compound  symmetry  theory  remark  result
Au3In/AlN(10-10) Schottky contact  -  ML-r2SCAN meta-GGA  -  interface energy per unit area 1.64 J/m²
Rb2Ba2CrNb3O12  R3m, no. 160  ML-PBEsol+U  without LO-TO splitting  maximum zone-center phonon frequency (no LO-TO splitting) 816 1/cm